Bi3ScTe4 (Pm)
functional: ML-HSE06 hybrid DFT
predicted electronic band gap: 0.00 eV

Cu16ZnGa6ZrB8Te32 (P-4)
functional: ML-GW (G0W0@r²SCAN)
predicted electronic band gap: 1.03 eV